{"compound": "Si6Rh5Ge", "space_group": "P2/m", "method": "ML-r²SCAN", "volume [Å³ per atom]": 14}
{"compound": "rhombohedral ZrAg₂Zn₉", "space_group": "R-3m", "method": "ML-r²SCAN", "volume [Å³ per atom]": 15}